NiPd14Te (space group P21)
functional: ML-DFT (r2SCAN)
density of electronic states at ε_F: 1.02 per eV per atom

Tl3Pd2V (space group P21/m, No. 11)
functional: ML-DFT (r2SCAN)
density of electronic states at ε_F: 0.524 per eV per atom

As14ZnGa (space group P4/mmm, No. 123)
functional: ML-DFT (r2SCAN)
density of electronic states at ε_F: 0.258 per eV per atom

Sc2AsTe (space group R3m, No. 160)
functional: ML-r²SCAN+rVV10
density of electronic states at ε_F: 0.556 per eV per atom

Ir2Tc (space group Immm, No. 71)
functional: ML-DFT (r2SCAN)
density of electronic states at ε_F: 0.75 per eV per atom

Sr2PtCo (space group P4/mmm)
functional: ML-DFT (r2SCAN)
density of electronic states at ε_F: 0.354 per eV per atom

La2Ge2Bi (space group Cmmm)
functional: ML-r²SCAN+rVV10
density of electronic states at ε_F: 0.438 per eV per atom

Sn2CaTlN2 (space group P-3m1, No. 164)
functional: ML-r²SCAN+rVV10
density of electronic states at ε_F: 0.228 per eV per atom

Mg4Al3Ge3Rh2 (space group F-43m, No. 216)
functional: ML-DFT (r2SCAN)
density of electronic states at ε_F: 0.257 per eV per atom

NbTa2Sc3C6 (space group C2/m, No. 12)
functional: ML-DFT (r2SCAN)
density of electronic states at ε_F: 0.133 per eV per atom

Ca4LaSr3O10 (space group Pm, No. 6)
functional: ML-r²SCAN+U
density of electronic states at ε_F: 0.309 per eV per atom

IrSc3C (space group Cmcm, No. 63)
functional: ML-DFT (r2SCAN)
density of electronic states at ε_F: 0.661 per eV per atom

Ga2CrTi8 (space group Immm, No. 71)
functional: ML-DFT (r2SCAN)
density of electronic states at ε_F: 0.694 per eV per atom

Ca2Pd (space group P-62m)
functional: ML-DFT (r2SCAN)
density of electronic states at ε_F: 0.425 per eV per atom

GaAg2Ni5 (space group I4/mmm, No. 139)
functional: ML-DFT (r2SCAN)
density of electronic states at ε_F: 0.680 per eV per atom

Al2Tb5As (space group I4/mcm, No. 140)
functional: ML-DFT (r2SCAN)
density of electronic states at ε_F: 0.72 per eV per atom

TiAg3Y4 (space group Pmm2, No. 25)
functional: ML-DFT (r2SCAN)
density of electronic states at ε_F: 0.80 per eV per atom

Ga3ZnNi4 (space group P4/mmm, No. 123)
functional: ML-DFT (r2SCAN)
density of electronic states at ε_F: 0.480 per eV per atom

PaBa3Ge2O9 (space group P-3m1, No. 164)
functional: ML-DFT (r2SCAN)
density of electronic states at ε_F: 0.097 per eV per atom

Ga4Sc3Mg2Y2 (space group Pmn21, No. 31)
functional: ML-DFT (r2SCAN)
density of electronic states at ε_F: 0.532 per eV per atom

Sc3Hf2Si3 (space group P63/mcm, No. 193)
functional: ML-DFT (r2SCAN)
density of electronic states at ε_F: 0.631 per eV per atom

KCd8O2 (space group C2/c, No. 15)
functional: ML-r²SCAN+rVV10
density of electronic states at ε_F: 0.192 per eV per atom

Ru5Hf2B2As (space group P4/mbm, No. 127)
functional: ML-DFT (r2SCAN)
density of electronic states at ε_F: 0.304 per eV per atom

Ga6Ru4Sr (space group I-42m, No. 121)
functional: ML-DFT (r2SCAN)
density of electronic states at ε_F: 0.477 per eV per atom